P4/mmm CoPt(001) on I4/mmm Ba2ZnN2(110); ML-r²SCAN+rVV10 with HSE06 band edges (remark: this method failed a lab check); electron barrier 0.0 eV